| Compound | Space group | Theory | SOC-induced conduction-band spin splitting [meV] |
|---|---|---|---|
| ordered Li1.5K0.5AgH3 | P-1, No. 2 | ML-r2SCAN + spin-orbit coupling | 0.0 |
| zinc metatitanate | Cmc21, No. 36 | ML-r2SCAN + spin-orbit coupling | 0.3 |
| KNi3(HAsO4)2(AsO4) | C2/c, No. 15 | ML-r2SCAN + spin-orbit coupling | 0.0 |
| RbIn2GaCu2Cl6 | P-1, No. 2 | ML-r2SCAN + spin-orbit coupling | 0.0 |
| Pb2BaUO6 | Fm-3m, No. 225 | ML-r2SCAN + spin-orbit coupling | 0.0 |
| Sr2GeBiAs | P21/m, No. 11 | ML-r2SCAN + spin-orbit coupling | 0.0 |
| NaScHf2S6 | C2/m, No. 12 | ML-r2SCAN + spin-orbit coupling | 0.0 |
| MgInGaO4 | Imma, No. 74 | ML-r2SCAN + spin-orbit coupling | 0.0 |
| YInS2 | P63/mmc, No. 194 | ML-r2SCAN + spin-orbit coupling | 0.0 |
| Rb2Sc2CeO6 | C2/m, No. 12 | ML-r2SCAN + spin-orbit coupling | 0.0 |
| LiSrAcF6 | P-31c | ML-r2SCAN + spin-orbit coupling | 0.0 |
| Li5In2F11 | Cc | ML-r2SCAN + spin-orbit coupling | 0.0 |